Task: estimate the ML-r²SCAN result for amorphous P12Se60S28 (remark: a learned potential made the glass).
Answer: ε(0) 7.36

Q: What does ML-r2SCAN+rVV10 give for CsAuNpS3 (Cmcm, orthorhombic)?
A: The shear modulus μ is 22.1 GPa.

Q: What does ML-r²SCAN give for amorphous Si67Ti24Sr9 oxide (remark: a learned potential made the glass)?
A: The estimated bandgap with tail states is 3.34 eV.

Task: estimate the ML-r²SCAN result for La8IrSi5 (I-4, tetragonal).
Answer: enthalpy of formation -0.73 eV/atom

Q: What does ML-r²SCAN give for Ni2RuSb2 (P4/mbm, tetragonal)?
A: The estimated electronic band gap is 0.00 eV.

Q: What does ML-HSE give for the Al_Li defect in LiBe2AlS4 (I-42m, tetragonal) (remark: further charges may be stable)?
A: The ε(0/−1) − Ev is 4.15 eV.

Q: What does ML-HSE06 + spin-orbit coupling give for the interface of InxAl1−xAs (x = 0.5) with InxAl1−xAs (x = 0.625), pseudomorphic on GaAs(001) (remark: this method failed a lab check)?
A: The band offset CBM(second layer) − CBM(first layer) is -0.19 eV.

Q: What does ML-r²SCAN give for melt-quenched amorphous (SiO2)0.757(La2O3)0.183(TiO2)0.059 (remark: a learned potential made the glass)?
A: The energy of formation (E_form) is -3.19 eV/atom.

Q: What does ML-r²SCAN give for Ba2LaTaO6 (I41/amd, tetragonal)?
A: The optical permittivity ε_opt is 4.25.

Q: What does ML-r²SCAN give for BaSc2ThGeSe3 (P4/mmm, tetragonal)?
A: The enthalpy of formation is -1.70 eV/atom.

Task: estimate the ML-r²SCAN result for Ti6Sn2As (P4/mmm, tetragonal).
Answer: Drude plasma frequency 2.27 eV

Task: estimate the ML-r2SCAN+rVV10 result for SnSbSe2Br (Pnma) (remark: without LO-TO splitting).
Answer: highest Γ-point phonon frequency 212 1/cm

Q: What does ML-r²SCAN give for Mg10Al3ZnP2Pd24 (C2, monoclinic)?
A: The compression modulus is 133 GPa.

Q: What does ML-r2SCAN+U give for Rb3UF8 (P42mc, tetragonal)?
A: The effective mass of electrons is 34 m_0.

Q: What does ML-PBEsol + spin-orbit coupling give for YMn7Be21Ga6Ni28 (C2/c)?
A: The room-temperature resistivity is 43.3 μΩ-cm.

Q: What does ML-r2SCAN+rVV10 give for C5H7CdCl2P3O3 (P-1, triclinic) (remark: without LO-TO splitting)?
A: The highest Γ-point phonon frequency is 3205 1/cm.

Task: estimate the ML-r2SCAN+rVV10 with HSE06 band edges result for a film of hexagonal AlN(11-20) on orthorhombic Sb2Se3(100).
Answer: band offset VBM(film) − VBM(substrate) -1.18 eV

Task: estimate the ML-r²SCAN result for V4AgGaC2 (Pmmm, orthorhombic).
Answer: compression modulus 175 GPa

Q: What does ML-r2SCAN+rVV10 give for UCl3·7H2O (P-1, triclinic)?
A: The compression modulus is 23.0 GPa.

Task: estimate the ML-r²SCAN result for AmYO2Se (P21/m, monoclinic).
Answer: static dielectric constant ε0 16.8

Q: What does ML-r2SCAN+rVV10 give for a Cs5Ba4Nb4O16(021) slab (Cmcm, orthorhombic)?
A: The surface energy is 0.37 J/m2.

Task: estimate the ML model of the study of adsorption in HSE06+D4 (starting from r2SCAN's structures) result for a CuZnS2(102) slab (I-42d, tetragonal).
Answer: HSE06-D4 adsorption energy of OH 0.77 eV

Task: estimate the ML-r²SCAN result for largely disordered Au3Al in contact with a-SiO2 (remark: a learned potential made the glass).
Answer: unrelaxed work of adhesion 0.52 J/m2

Q: What does ML-r2SCAN+rVV10 with HSE06 band edges give for L12 ScRh3(100) on an orthorhombic BaPdS2(110) substrate (remark: this method failed a lab check)?
A: The n-SBH is -0.03 eV.